Machine-learning estimates, not calculations

wurtzite GaN (P63mc), Sc on Ga's site next to interstitial Cu by estimated hybrid DFT (HSE06) (remark: shallow levels aren't counted) -> transition level (−/+) above E_v 3.08 eV
HfO2 (Pca21), Lu on Hf's site next to interstitial F by ML-hybrid DFT (HSE06) -> pair binding energy (energy cost of separating the pair) for E_F = E_v + E_g/2 0.17 eV
IGZO (P2/m), nearest-neighbor S_O–Sb_Zn pair, modeled as an ordered alloy by ML-estimated hybrid DFT (HSE06) -> pair binding energy (energy cost of separating the pair) for S_O^{×} + Sb_Zn^{•} -> (S_O-Sb_Zn)^{•} 0.12 eV
bixbyite indium oxide (Ia-3), nearest-neighbor Ga_O–Ni_i pair by ML-predicted hybrid DFT (HSE06) (remark: shallow levels aren't counted) -> transition level (5+/7+) above E_v 0.75 eV
BN (F-43m), Mg on B's site next to Mo on B's site by ML-predicted hybrid DFT (HSE06) -> pair binding energy (energy cost of separating the pair) for neutral defects 4.34 eV
α-quartz silica, B hopping between interstitial positions, q = +1 by estimated DFT (r2SCAN) -> migration barrier 1.38 eV
rhombohedral lanthanum aluminate, Mn hopping between interstitial positions, q = +1 by ML-estimated DFT (r2SCAN) -> migration barrier 1.76 eV
4H-silicon carbide, nearest-neighbor Ga_C–C_i pair by surrogate hybrid DFT (HSE06) (remark: shallow levels aren't counted) -> triple donor level (2+/3+) above E_v 0.66 eV